These calculated values have been blurred a little, so none is exact.

Approximate DFT-r2SCAN predicts the shift of the VBO and CBO (AlAs − GaAs) for Fe replacing Al or Ga at the interface of AlAs grown on GaAs(001) (1.56×10¹⁴ cm⁻²) to be 0.01 eV.
The approximate DFT-r2SCAN prediction for the shift in band alignment of GaAs with respect to germanium of Se substituting for Ge at the interface between GaAs and the Ge(001) substrate (0.78×10¹⁴ cm⁻²) is 0.18 eV.
The approximate DFT-HSE06 result for the shift of the VBO and CBO (AlAs − GaAs) of Fe replacing Al or Ga at the interface of AlAs grown on GaAs(001) (1.56×10¹⁴ cm⁻²) is 0.01 eV.
For the shift of the VBO and CBO (Al0.5Ga0.5As − GaAs) for antimony substituted for arsenic at the interface of Al0.5Ga0.5As grown on GaAs(001) (1.56×10¹⁴ cm⁻²), the approximate DFT-HSE06 value is about 0.0 eV.
Within the approximate DFT-r2SCAN approximation, the shift of the VBO and CBO (AlAs − GaAs) for In replacing Al or Ga at the interface of AlAs grown on GaAs(001) (0.78×10¹⁴ cm⁻²) takes the value 0.01 eV.
Note on lead occupying Ge or Si lattice sites at the interface of Si0.5Ge0.5 on (110)-oriented silicon (1.19×10¹⁴ cm⁻²) (remark: the alloy is an ordered stand-in): shift in band alignment of Si0.5Ge0.5 with respect to silicon with approximate DFT-HSE06 is about 0.0 eV.
The predicted shift of the VBO and CBO (In0.5Al0.5As − In0.5Ga0.5As) for bismuth substituted for arsenic at the interface of In0.5Al0.5As grown on In0.5Ga0.5As(001) (0.72×10¹⁴ cm⁻²), using approximate DFT-r2SCAN, is -0.02 eV.
For boron substituted for gallium at the interface of InAs grown on GaSb(001) (0.66×10¹⁴ cm⁻²), approximate DFT-r2SCAN gives the shift of the VBO and CBO (InAs − GaSb) as about 0.0 eV.
The approximate DFT-r2SCAN prediction for the shift of the VBO and CBO (In0.5Ga0.5P − GaAs) of B in place of Ga or In at the interface of In0.5Ga0.5P on GaAs(001) (1.56×10¹⁴ per cm²) is about 0.01 eV.
In the case of N in place of Ge or Si at the interface of Si0.5Ge0.5 on Si(001) (1.69×10¹⁴ per cm²) (remark: another sort of site lies lower; the alloy is an ordered stand-in), the shift in band alignment of Si0.5Ge0.5 with respect to silicon from approximate DFT-HSE06 is 0.0 eV.
